Estimated by a model fitted to DFT

* cubic PbF2(111)/tetragonal ZnGeP2(110) interface: ML-predicted r2SCAN+rVV10 work of interfacial separation 0.68 J m⁻²
* cubic LaNi2(110)/tetragonal CsN3(110) interface: ML-predicted r2SCAN+rVV10 (remark: this method failed a lab check: work of separation) work of interfacial separation 0.43 J m⁻²
* tetragonal Nb3B2(100)/tetragonal ZrAl3(101) interface: ML-predicted r2SCAN+rVV10 work of interfacial separation 3.87 J m⁻²
* orthorhombic Ni2Si(100)/hexagonal MgTe(10-10) interface: ML-predicted r2SCAN+rVV10 (remark: this method failed a lab check: work of separation) work of interfacial separation 1.25 J m⁻²
* Im-3m Mo(110) on P-6m2 WC(10-10): ML-predicted r2SCAN+rVV10 work of interfacial separation 5.78 J m⁻²
* cubic Cu(110)/tetragonal Hf3Te2(001) interface: ML-predicted r2SCAN+rVV10 work of interfacial separation 1.06 J m⁻²
* hexagonal Zr(0001)/orthorhombic FeAl6(111) interface: ML-predicted r2SCAN+rVV10 work of interfacial separation 3.34 J m⁻²
* rhombohedral Bi(0001)/orthorhombic SrGa2Te4(110) interface: ML-predicted r2SCAN+rVV10 (remark: this method failed a lab check: work of separation) work of interfacial separation 0.31 J m⁻²